compound  symmetry  theory  heat of formation [eV/atom]
ordered LaOI0.25Cl0.75  P4mm  ML-r²SCAN+rVV10  -3.46
K4PuF10  C2/m  ML-r²SCAN+U  -3.11
MnFe7Pb3O15  P2_1/m  ML-r²SCAN+U  -1.62
HfZr2Pt  P4/mmm  ML-r²SCAN  -0.55
In2Cr3O8  C2/m  ML-HSE06  -1.98
CsBaMnCl6  C2  ML-r²SCAN+U+rVV10  -2.05
La4Hf2O7Se3  I4_1/amd  ML-HSE06  -3.26
Tl2ScInS4  R-3m  ML-r²SCAN  -1.13